# Machine-learning estimates for possibly hypothetical materials (not calculations)

* In0.1875Al0.8125As0.0625Sb0.9375–Ga0.875In0.125Sb heterointerface, pseudomorphic on GaSb(001): ML-HSE06 with spin–orbit coupling (remark: this method failed a lab check) hole barrier from the first layer into the second -0.38 eV
* GaAs/In0.75Al0.25P on InAs(001): ML-HSE06 with spin–orbit coupling (remark: this method failed a lab check) hole barrier from the first layer into the second 0.61 eV
* Al0.75In0.25As–AlSb heterointerface, pseudomorphic on In0.25Ga0.75As(001): ML-HSE06 with spin–orbit coupling (remark: this method failed a lab check) hole barrier from the first layer into the second -1.02 eV
* AlAs0.6875P0.3125/Al0.125Ga0.875P on GaP(001): ML-HSE06 with spin–orbit coupling (remark: this method failed a lab check) hole barrier from the first layer into the second 0.01 eV